amorphous Cu51La49 oxide by ML-r2SCAN with HSE06's shift (remark: a learned potential made the glass; this method failed a lab check) → predicted band gap energy by the Tauc method 3.8 eV
amorphous As30Ge22Te30Se18 by ML-r2SCAN with HSE06's shift (remark: a learned potential made the glass; this method failed a lab check) → predicted band gap energy by the Tauc method 0.8 eV
Al0.29Ge0.26Si0.23Se0.22 glass by ML-r2SCAN with HSE06's shift (remark: a learned potential made the glass; this method failed a lab check) → predicted band gap energy by the Tauc method 1.3 eV
Bi0.54Te0.46O1.73 glass by ML-r2SCAN with HSE06's shift (remark: a learned potential made the glass; this method failed a lab check) → predicted band gap energy by the Tauc method 3.5 eV
amorphous Ta63Nb22Zn15 oxide by ML-r2SCAN with HSE06's shift (remark: a learned potential made the glass; this method failed a lab check) → predicted band gap energy by the Tauc method 4.4 eV
amorphous Nb76Zr19N5 oxide by ML-r2SCAN with HSE06's shift (remark: a learned potential made the glass; this method failed a lab check) → predicted band gap energy by the Tauc method 4.1 eV
germanium hafnium oxynitride glass (Ge0.57Hf0.43O0.918N0.721) by ML-r2SCAN with HSE06's shift (remark: a learned potential made the glass; this method failed a lab check) → predicted band gap energy by the Tauc method 3.5 eV
silicon magnesium oxynitride glass (Si0.7Mg0.3O0.868N0.555) by ML-r2SCAN with HSE06's shift (remark: a learned potential made the glass; this method failed a lab check) → predicted band gap energy by the Tauc method 5.2 eV
Si0.71Mg0.21Zr0.08O1.79 glass by ML-r2SCAN with HSE06's shift (remark: a learned potential made the glass; this method failed a lab check) → predicted band gap energy by the Tauc method 5.9 eV
silicon strontium oxynitride glass (Si0.86Sr0.14O0.744N0.744) by ML-r2SCAN with HSE06's shift (remark: a learned potential made the glass; this method failed a lab check) → predicted band gap energy by the Tauc method 5.0 eV
amorphous Y48Ta32Zr20 oxide by ML-r2SCAN with HSE06's shift (remark: a learned potential made the glass; this method failed a lab check) → predicted band gap energy by the Tauc method 5.0 eV
silicon oxynitride glass (SiO1.172N0.552) by ML-r2SCAN with HSE06's shift (remark: a learned potential made the glass; this method failed a lab check) → predicted band gap energy by the Tauc method 5.4 eV
amorphous Te78Co22 oxide by ML-r2SCAN with HSE06's shift (remark: a learned potential made the glass; this method failed a lab check) → predicted band gap energy by the Tauc method 3.5 eV
Hf0.47Al0.22Lu0.18La0.13O1.73 glass by ML-r2SCAN with HSE06's shift (remark: a learned potential made the glass; this method failed a lab check) → predicted band gap energy by the Tauc method 5.6 eV
Nb0.38Ta0.33Ti0.29O2.35 glass by ML-r2SCAN with HSE06's shift (remark: a learned potential made the glass; this method failed a lab check) → predicted band gap energy by the Tauc method 4.2 eV
Te0.46S0.32Ge0.22 glass by ML-r2SCAN with HSE06's shift (remark: a learned potential made the glass; this method failed a lab check) → predicted band gap energy by the Tauc method 0.9 eV
Al0.47Ta0.41Ti0.12O1.97 glass by ML-r2SCAN with HSE06's shift (remark: a learned potential made the glass; this method failed a lab check) → predicted band gap energy by the Tauc method 4.5 eV
amorphous Ta65Ni35 oxide by ML-r2SCAN with HSE06's shift (remark: a learned potential made the glass; this method failed a lab check) → predicted band gap energy by the Tauc method 4.6 eV
Se0.6As0.29Sb0.11 glass by ML-r2SCAN with HSE06's shift (remark: a learned potential made the glass; this method failed a lab check) → predicted band gap energy by the Tauc method 1.5 eV
La0.4Zn0.4Ba0.14Ge0.06O1.26 glass by ML-r2SCAN with HSE06's shift (remark: a learned potential made the glass; this method failed a lab check) → predicted band gap energy by the Tauc method 3.9 eV
amorphous Ge35Ga23Se42 by ML-r2SCAN with HSE06's shift (remark: a learned potential made the glass; this method failed a lab check) → predicted band gap energy by the Tauc method 0.9 eV
Hf0.86Ta0.08Ti0.06O2.04 glass by ML-r2SCAN with HSE06's shift (remark: a learned potential made the glass; this method failed a lab check) → predicted band gap energy by the Tauc method 4.6 eV
Ta0.65In0.14Ca0.12Hf0.09O2.13 glass by ML-r2SCAN with HSE06's shift (remark: a learned potential made the glass; this method failed a lab check) → predicted band gap energy by the Tauc method 4.7 eV
amorphous Ti71La29 oxide by ML-r2SCAN with HSE06's shift (remark: a learned potential made the glass; this method failed a lab check) → predicted band gap energy by the Tauc method 4.3 eV
S-Sb-Ge glass (30 at.% Sb and 30 at.% Ge, balance S) by ML-r2SCAN with HSE06's shift (remark: a learned potential made the glass; this method failed a lab check) → predicted band gap energy by the Tauc method 0.6 eV
Si0.58P0.32Zr0.1O2.16 glass by ML-r2SCAN with HSE06's shift (remark: a learned potential made the glass; this method failed a lab check) → predicted band gap energy by the Tauc method 6.1 eV
amorphous N59Sr25Hf11Al5 oxide by ML-r2SCAN with HSE06's shift (remark: a learned potential made the glass; this method failed a lab check) → predicted band gap energy by the Tauc method 4.6 eV
amorphous Ca52Co48 oxynitride with 36% N by ML-r2SCAN with HSE06's shift (remark: a learned potential made the glass; this method failed a lab check) → predicted band gap energy by the Tauc method 3.2 eV
amorphous P39In38Si23 oxide by ML-r2SCAN with HSE06's shift (remark: a learned potential made the glass; this method failed a lab check) → predicted band gap energy by the Tauc method 4.4 eV
Ge0.37Sb0.37As0.26 glass by ML-r2SCAN with HSE06's shift (remark: a learned potential made the glass; this method failed a lab check) → predicted band gap energy by the Tauc method 0.3 eV
Si0.65Ti0.35Ox glass by ML-r2SCAN with HSE06's shift (remark: a learned potential made the glass; this method failed a lab check) → predicted band gap energy by the Tauc method 4.7 eV
Ge0.53Te0.36Sb0.11 glass by ML-r2SCAN with HSE06's shift (remark: a learned potential made the glass; this method failed a lab check) → predicted band gap energy by the Tauc method 0.3 eV